Values estimated by a neural network

formula	symmetry	functional	estimated band gap [eV]
Ba2ScPaO6	P63	ML-DD-r2SCANH with spin-orbit coupling	6.12
La2MgAl2O7	P-42_1m, tetragonal	ML-HSE	5.87
CrHg6Mo3W2O24	P213	ML-HSE	3.63
Sr3Se2S	P-3m1, trigonal	ML-HSE	3.09
CaAg2F12	P-4m2, tetragonal	ML-HSE	2.75
MgAu2SiN4	P-1, triclinic	an ML model of an optimally tuned hybrid with spin-orbit coupling	2.10
AuAlWO6	P2/c, monoclinic	ML-HSE	2.75
Pb3Sb(AsO4)3	Cc, monoclinic	ML-HSE	4.34
GdCuSb7Zn7Se8Te8	Cm, monoclinic	ML-HSE	0.51
Ba3Te2O9	R-3c	ML-HSE	4.58
Sr4ZrSe6	R-3c, rhombohedral	ML-HSE	2.40
Ba2Fe4Te3Se3	P-1	ML-HSE	1.63